Estimates, from a fitted model

For each compound: ML-estimated lattice part of the thermal conductivity [W/m·K]; ML-estimated total thermal conductivity [W m⁻¹ K⁻¹]; ML-estimated volume per atom [Å³]; ML-estimated hardness [GPa]; ML-estimated Hill shear modulus [GPa]
TlSnSe2: 0.56, 0.68, 28.2, 0.70, 13.7
Rb4Mg2BSbF14: 0.72, 0.8, 15.83, 2.07, 16.1
Hf0.2Lu0.8AgSn: 3.0, 7.2, 22.1, 3.35, 44.4
In0.59Ga0.41As: 11, 8, 25.6, 4.66, 33.9
AgLuS2: 1.4, 1.2, 21.7, 1.83, 24.5
OsAl3 [P4_2/mnm, #136]: 5.6, 7.1, 16.12, 8.3, 83
TbSb12Fe4: 1.3, 1.5, 22.1, 4.36, 56
ErSbPd: 5.0, 2.7, 22.6, 4.79, 47.2